# ML estimates for materials that may not exist

formula  space group  case  functional  remark  result
C24H20N2O6  P-1  -  ML-DFT-HSE06  -  estimated E<sub>g</sub> 3.2 eV
glassy As<sub>40</sub>Cr<sub>15</sub>Te<sub>45</sub>  -  -  ML-DFT-r2SCAN  a learned potential made the glass  ε<sub>s</sub> 22
Rb<sub>2</sub>Gd<sub>2</sub>TeS<sub>3</sub>  P3m1, No. 156  -  ML-r2SCAN+rVV10  -  modulus of rigidity (G) 26 GPa
rhombohedral GeTe (11-20) contacted by rhombohedral Ti<sub>2</sub>O<sub>3</sub> (11-20)  -  -  ML-r2SCAN+rVV10 with HSE06 band edges  this method failed a lab check  n-type Schottky barrier 0.4 eV
junction between β-(Al<sub>0.375</sub>Ga<sub>0.625</sub>)<sub>2</sub>O<sub>3</sub> and β-(Al<sub>0.75</sub>Ga<sub>0.25</sub>)<sub>2</sub>O<sub>3</sub> (substrate: β-Ga<sub>2</sub>O<sub>3</sub>(001))  -  -  an ML model of a dielectric-dependent hybrid + SOC  this method failed a lab check  electron barrier from β-Al<sub>0.75</sub>Ga<sub>1.25</sub>O<sub>3</sub> into β-Al<sub>1.5</sub>Ga<sub>0.5</sub>O<sub>3</sub> 0.6 eV
Mg<sub>3</sub>Sn<sub>6</sub>Te<sub>2</sub>Rh<sub>2</sub>Br<sub>19</sub>Cl  P2<sub>1</sub>/c, No. 14  -  ML-r2SCAN+rVV10  -  modulus of rigidity (G) 10 GPa
Pd<sub>4</sub>Co<sub>4</sub>BiS  I4/mmm, No. 139  -  ML-DFT-r2SCAN  -  bulk modulus K 116 GPa
C<sub>26</sub>H<sub>28</sub>N<sub>6</sub>  P-1, No. 2  (10-1) surface plane  ML-r2SCAN+rVV10  -  surface energy σ 0.1 J m⁻²
barium metaantimonate (BaSb<sub>2</sub>O<sub>6</sub>)  Fddd, No. 70  (111) surface plane, from the bulk band edges  ML-DFT-r2SCAN  -  valence band maximum below the vacuum level 7.3 eV
InSn<sub>2</sub>Cl<sub>5</sub>  I4/mcm, No. 140  (101) surface plane  ML-r2SCAN+rVV10  -  surface energy σ 0.2 J m⁻²
C16H13ClO3S  P-1  -  ML-r2SCAN+rVV10  -  conduction-band effective mass 8 m_0
LuMn<sub>2</sub>O<sub>5</sub>  Pbam, No. 55  Lu and Mn on each other's sites, charge: 0  ML-DFT-r2SCAN  -  energy cost of swapping two nearby atoms 2.8 eV
tetragonal InGaP<sub>2</sub> (001) [zincblende (100)] contacted by rhombohedral PtCoO<sub>2</sub> (01-12)  -  -  ML-r2SCAN+rVV10 with HSE06 band edges  this method failed a lab check  n-type Schottky barrier 1.1 eV
NaAgCd<sub>2</sub>B<sub>2</sub>S<sub>6</sub>  P1, No. 1  -  ML-DFT-HSE06  -  estimated E<sub>g</sub> 3.1 eV
Ba<sub>5</sub>CdZn<sub>2</sub>  I4/mcm, No. 140  (312) surface plane  ML-RPBE  -  adsorption energy of atomic hydrogen at the GGA-RPBE level -0.5 eV
Sr2TiVO6  I4/mmm  -  ML-DFT-r2SCAN  -  static dielectric constant 99